Machine-learning estimates, not calculations

{"compound": "Co2FeAl(110)/Pd2Ge(10-10) stack", "method": "ML-estimated r2SCAN+rVV10", "ideal work of separation [J m⁻²]": 3.41}
{"compound": "N-ended Ta2N(−12−11) (ε-Fe2N structure) covered by Pt(001)", "method": "ML-estimated r2SCAN+rVV10", "remark": "this method has passed no lab check, and failed one on pairs that react", "ideal work of separation [J m⁻²]": 4.5}
{"compound": "Pm-3m HoTl(111) on Im-3m Mo(111)", "method": "ML-estimated r2SCAN+rVV10", "ideal work of separation [J m⁻²]": 3.3}
{"compound": "TmIn3(110)/Rh(110) stack", "method": "ML-estimated r2SCAN+rVV10", "ideal work of separation [J m⁻²]": 3.83}
{"compound": "P4/mmm TaRu(110) on P63/mmc Sr(0001)", "method": "ML-estimated r2SCAN+rVV10", "ideal work of separation [J m⁻²]": 2.13}
{"compound": "CaMg2Bi2(10-11)/MnF2(101) stack", "method": "ML-estimated r2SCAN+rVV10", "ideal work of separation [J m⁻²]": 0.85}
{"compound": "P4/mcc NbTe4(110) on Pm-3m CsPbF3(110)", "method": "ML-estimated r2SCAN+rVV10", "remark": "this method failed a lab check: work of separation", "ideal work of separation [J m⁻²]": 0.24}
{"compound": "Rh(111)/TaC(100) stack", "method": "ML-estimated r2SCAN+rVV10", "ideal work of separation [J m⁻²]": 3.64}
{"compound": "ThN(100)/Lu(0001) stack", "method": "ML-estimated r2SCAN+rVV10", "ideal work of separation [J m⁻²]": 2.19}
{"compound": "MgAg(110)/ZrSi(010) stack", "method": "ML-estimated r2SCAN+rVV10", "ideal work of separation [J m⁻²]": 2.1}
{"compound": "Li(110)/Sc5Ge3(10-10) stack", "method": "ML-estimated r2SCAN+rVV10", "ideal work of separation [J m⁻²]": 1.67}
{"compound": "P63/mmc CuS(0001) on Pm-3m TaIr3(111)", "method": "ML-estimated r2SCAN+rVV10", "ideal work of separation [J m⁻²]": 2.6}
{"compound": "CoB(210)/HfW2(110) stack", "method": "ML-estimated r2SCAN+rVV10", "ideal work of separation [J m⁻²]": 4.89}
{"compound": "Ni2Si(100)/Ba2OTe(001) stack", "method": "ML-estimated r2SCAN+rVV10", "remark": "this method failed a lab check: work of separation", "ideal work of separation [J m⁻²]": 1.26}
{"compound": "Mo3B2(100)/Mo2GaC(10-10) stack", "method": "ML-estimated r2SCAN+rVV10", "ideal work of separation [J m⁻²]": 3.73}
{"compound": "Na(110)/KMgF3(110) stack", "method": "ML-estimated r2SCAN+rVV10", "remark": "this method failed a lab check: work of separation", "ideal work of separation [J m⁻²]": 0.43}